Machine-learning estimates for known or invented materials:

Zr4Hf5Sn (space group #123) was studied in ML-r2SCAN, where its wavelength at the reflectance minimum equals 447 nm.